According to ML-r2SCAN meta-GGA, CsBiBP2O8(OH) (space group P2_1/c, #14) has a mean electron mass of 2.08 m_e.

At the ML-r²SCAN+rVV10 level, Al(OH)2Cl·2H2O (space group C2/c, #15) shows a mean electron mass of 0.48 m_e.

At the ML-r2SCAN meta-GGA level, ZnAlSbTe (space group Pmc21) shows a mean electron mass of 0.257 m_e.

According to ML-r2SCAN meta-GGA, Sc3NTe3 (space group P2_1/c, #14) has a mean electron mass of 1.48 m_e.